Values estimated by a neural network for possibly hypothetical materials (not first-principles results):

ML-r2SCAN+rVV10 gives Ca3Ac5Se8 in R-3m a D_calc of 6.61 g/cc.